Wherever a method is named below, the value is a machine-learned estimate of what it would give, not a calculation or measurement. Some random noise has been added.

In the case of Te on Si's site next to interstitial Hf in diamond cubic Si (Fd-3m), the pairing energy for neutral pair from neutral constituents (energy cost of separating the pair) from ML-estimated DFT-HSE06 is 0.5 eV.
Question: For an iron interstitial defect adjacent to substitutional bismuth in Si, what is the pairing energy (positive if bound) for neutral pair from neutral constituents in ML-estimated DFT-HSE06? Answer: about 0.2 eV.
When the Ag_Ge–Zr_Ge center in α-germanium is treated with ML-estimated DFT-HSE06, the Eb (isolated defects minus complex) for neutral pair from neutral constituents is 1.41 eV.
If ML-estimated DFT-HSE06 is used for a substitutional Sn impurity at the Ge site adjacent to a substitutional Zr impurity at the Si site (SnGe–ZrSi) in zincblende Si₀.₅Ge₀.₅ (F4̄3m, no. 216, modeled as an ordered alloy), the resulting binding energy Eb for neutral pair from neutral constituents (energy cost of separating the pair) is about 0.71 eV.
Within ML-estimated DFT-HSE06, the pairing energy (neutral pair from neutral constituents, positive = bound) for a defect pair of Ge-site W and Ge-site Zr in zinc-blende Si$_{0.5}$Ge$_{0.5}$ (ordered arrangement of the alloy atoms) comes to about 1.03 eV.
Question: For the $\mathrm{Ti_{Ge}}$-$\mathrm{Ru_{Ge}}$ complex in diamond-cubic Ge (Fd$\bar{3}$m, #227), what is the association energy for neutral defects (isolated defects minus complex) in ML-estimated DFT-HSE06? Answer: 0.81 eV.
In the ML-estimated DFT-HSE06 description of Ba_Ge-Co_Ge in diamond-cubic Ge (Fd-3m, #227), the binding energy (positive if they attract) (between neutral defects) is about 1.5 eV.
The table lists the ML-estimated DFT-HSE06 binding energy (positive if they attract) (between neutral defects) for a Bi dopant on a Ge site neighboring a Ni dopant on a Ge site in zinc-blende Si₀.₅Ge₀.₅ (F4̄3m, alloy with ordered site occupancy) as about 1.57 eV.
The table lists the ML-estimated DFT-HSE06 complex binding energy (energy released on pairing) for neutral pair from neutral constituents for interstitial Ag next to interstitial Pd in diamond-cubic Ge (Fd-3m) as 0.9 eV.
Here the binding energy of the complex for neutral defects (energy cost of separating the pair) for Ca on Ge's site next to interstitial Nb in zinc-blende SiGe (F-43m, an ordered alloy) is given by ML-estimated DFT-HSE06 as 2.3 eV.
Density functional theory with ML-estimated DFT-HSE06 puts the binding energy E_b (neutral defects, isolated defects minus complex) for Bi on Si's site next to Ga on Si's site in zinc-blende SiGe (F-43m, an ordered alloy) at 1.7 eV.
Q: What is the ML-estimated DFT-HSE06 complex binding energy (neutral pair from neutral constituents, energy released on pairing) for the Hfᵢ-Mnᵢ associate in diamond cubic Si? A: 1.3 eV.
Using ML-estimated DFT-HSE06, we find that the association energy (neutral defects, positive if bound) for the zinc–ruthenium complex (Zn_{Ge}–Ru_{Si}) in zincblende SiGe (F4̄3m, ordered alloy) is 0.41 eV.
The ML-estimated DFT-HSE06 interstitial-to-cluster binding energy for a cluster of four C substituted next to a vacancy in diamond-cubic Ge after capturing an extra Au atom between lattice sites (remark: all defects neutral) is about 3.86 eV.
The complex binding energy (positive = bound) for neutral defects obtained with ML-estimated DFT-HSE06 for selenium at a substitutional site next to ruthenium at a substitutional site in Si-I is about 1.3 eV.
